These calculated values have been blurred a little, so none is exact.

When the GaAs/Ge(110) interface containing O interstitials (1.46×10¹⁴ per cm²) is treated with approximate r²SCAN, the impurity energy at the interface relative to the Ge interior is -0.2 eV.
The approximate r²SCAN functional places the interfacial segregation energy relative to bulk Si0.75Ge0.25 for indium substituted for germanium or silicon at the interface of Si0.75Ge0.25 grown on Si(110) (0.6×10¹⁴ per cm²) (remark: the alloy is an ordered stand-in) at -0.06 eV.
Property: impurity energy at the interface relative to the Si interior; system: thallium substituted for germanium or silicon at the interface of Si0.5Ge0.5 grown on Si(110) (1.19×10¹⁴ per cm²) (remark: the alloy is an ordered stand-in); approximate HSE value: about -0.27 eV.
Property: interfacial segregation energy relative to bulk In0.5Ga0.5As; system: substitutional Mg on the Ga or In site at the In0.5Ga0.5As/InP(001) heterointerface (0.72×10¹⁴ per cm²); approximate r²SCAN value: 0.05 eV.
Applied to thallium substituted for germanium or silicon at the interface of Si0.75Ge0.25 grown on Si(001) (1.69×10¹⁴ per cm²) (remark: the alloy is an ordered stand-in), approximate HSE gives the interfacial segregation energy relative to bulk Si0.75Ge0.25 as about 0.02 eV.
We report the approximate r²SCAN interfacial segregation energy relative to bulk InP for substitutional B on the Al or In site at the In0.5Al0.5As/InP(001) heterointerface (0.72×10¹⁴ per cm²) as about -0.11 eV.
Next is sulfur substituted for germanium or silicon at the interface of Si0.75Ge0.25 grown on Si(110) (1.19×10¹⁴ per cm²) (remark: the alloy is an ordered stand-in), where approximate HSE puts the impurity energy at the interface relative to the Si interior at about -0.18 eV.
